Estimates for ideal, clean interfaces

## hexagonal NiAs(10-10) on cubic YH2(110)
ML-predicted r2SCAN+rVV10 results
work of separation: 2.56 J/m²

## orthorhombic W2C(101) on hexagonal Tm(0001)
ML-predicted r2SCAN+rVV10 results
work of separation: 4.27 J/m²

## Pa-3 PdAs2(100) on Cmcm LaRh(010)
ML-predicted r2SCAN+rVV10 results
work of separation: 2.05 J/m²

## tetragonal PrOI(001) on delafossite CuCrO2(1-102)
ML-predicted r2SCAN+rVV10 results
work of separation: 0.35 J/m²

## orthorhombic IrGe(001) on orthorhombic Cu3Sn(001)
ML-predicted r2SCAN+rVV10 results
work of separation: 2.39 J/m²

## P63/mcm Sc5Ge3(10-10) on P6/mmm YB2(11-20)
ML-predicted r2SCAN+rVV10 results
work of separation: 2.73 J/m²

## rock-salt ErAs(100) on cubic LaPt2(100)
ML-predicted r2SCAN+rVV10 results
work of separation: 1.96 J/m²

## VSi-ended V3Si(001) (A15 type) covered by Cu(111)
ML-predicted r2SCAN+rVV10 results
remark: this method has passed no lab check, and failed one on pairs that react
work of separation: 3.62 J/m²